Estimates, from a fitted model

Table. ML-estimated energy gap [eV].
RbZn₂B₃O₇ is 4.70
Bi₁₃S₁₇Br₂.₅₁I₀.₄₉ (#173) is 1.12
CaAgSbS₄ is 1.91
CsZnGaSe₃ is 2.80
NaInS₁.₂₄Se₀.₇₆ is 2.65
TlMn0.94Fe0.06F3 (Pm-3m) is 4.88
AlFeSeCl₄ is 2.57
Sn₀.₀₄Ge₀.₉₆Se is 1.12